Calculated results with some random noise added

| Formula | Space group | System | Functional | Remark | Result |
|---|---|---|---|---|---|
| monoclinic ZrO2 | - | substitutional Cl on the O site directly beside an extra F atom between lattice sites | approximate HSE06 | F_i(+1) can rearrange into a lower defect; F_i can rearrange into a lower defect | association energy for Cl_O(+1) + F_i(+1) → Cl_O–F_i(+2) 1.47 eV |
| HfZrO4 | Pc | nearest-neighbour configuration of W on the Hf sublattice and a single Zr vacancy, an ordered alloy | approximate HSE06 | some electrons of W_Hf–v_Zr(-7) may be the host's own; W_Hf–v_Zr(-7) may not be converged; some electrons of W_Hf(-3) may be the host's own; v_Zr can rearrange into a lower defect; a level of W_Hf–v_Zr may be missing | binding energy of the pair in charge state -7 -1.45 eV |
| sapphire (Al2O3) | - | Y_Al-Y_Al pair | approximate HSE06 | - | energy lowering upon pairing, Y_Al(0) + Y_Al(+1) → Y_Al–Y_Al(+1) 0.16 eV |
| wurtzite ZnO | P63mc | nearest-neighbour configuration of substitutional Ag on the Zn site and In substituting for Zn | approximate HSE06 | - | complex binding energy for total charge +1 -0.38 eV |
| cubic diamond (C) | - | Ge on C's site next to Mg on C's site | approximate HSE06 | - | binding energy (Fermi level at mid-gap) 2.29 eV |
| diamond cubic Si | Fd-3m | nearest-neighbor pair of C at a Si site and As in place of one Si atom | approximate HSE06 | - | neutral binding energy -0.38 eV |
| hexagonal La2O3 | - | nearest-neighbour configuration of an interstitial H atom and the Hf-on-La substitution | approximate HSE06 | - | binding energy of the complex formed via Hf_La(+1) + H_i(-1) → Hf_La–H_i(0) -0.29 eV |
| monoclinic Ga2O3 | - | complex of In substituting for Ga and a Ga_i interstitial | approximate HSE06 | - | pair binding energy (In_Ga(0) + Ga_i(+3) → In_Ga–Ga_i(+3)) 0.15 eV |
| rhombohedral LaAlO3 | - | N on O's site next to a vacancy of La | approximate HSE06 | the host may rearrange around N_O–v_La(0) | binding energy for all-neutral constituents 4.47 eV |
| m-HfO2 | - | Mg_Hf-Si_Hf pair | approximate HSE06 | the host may rearrange around Mg_Hf–Si_Hf(+1); a lower state of Mg_Hf–Si_Hf(+1) may be missing | charge-conserving binding energy for Mg_Hf(0) + Si_Hf(+1) → Mg_Hf–Si_Hf(+1) 1 eV |
| wurtzite GaN | - | Ge replacing a Ga atom next to substitutional In on the Ga sublattice | approximate HSE06 | - | energy gain upon Ge_Ga(+1) + In_Ga(0) → Ge_Ga–In_Ga(+1) 0.25 eV |
| zinc-blende GaAs | F-43m | empty As lattice site with the Sn_Ga substitutional defect as its nearest neighbour | approximate HSE06 | Sn_Ga–v_As can rearrange into a lower defect; v_As can rearrange into a lower defect | energy gain upon Sn_Ga(+1) + v_As(+1) → Sn_Ga–v_As(+2) 0.83 eV |
| beta-Si3N4 | P63/m | C at a site normally held by Si and Hf occupying one Si site on neighbouring sites | approximate HSE06 | - | association energy for C_Si(0) + Hf_Si(0) → C_Si–Hf_Si(0) 0.66 eV |
| bixbyite Y2O3 | - | vacancy on the O sublattice with N at a site normally held by O as its nearest neighbour | approximate HSE06 | - | energy lowering upon pairing, N_O(-1) + v_O(-1) → N_O–v_O(-2) -0.07 eV |
| bulk 2H-WSe2 | - | complex of a Re atom occupying a W site and a H interstitial | approximate HSE06 | the donor level of Re_W is probably too deep | binding energy, neutral complex from neutral partners 0.38 eV |
| germanium | - | substitutional Al on the Ge site directly beside a single As atom replacing Ge | approximate HSE06 | - | association energy for Al_Ge(-1) + As_Ge(+1) → Al_Ge–As_Ge(0) 0.56 eV |